Estimates from a network trained on simulations for possibly hypothetical materials:

Ba7Si16Pb (P6/mmm, #191), (0001) surface by ML-r2SCAN → work function φ 3.0 eV
LaTiGe (I4/mmm, #139), (114) surface by ML-r2SCAN → work function φ 3.2 eV